formula  space group  functional  average volume per atom [Å³ per atom]
Rb2Ra2SrO4  R-3m  ML-r²SCAN+rVV10  23
Ba2TaAlPb2O8  P3m1  ML-r2SCAN meta-GGA  15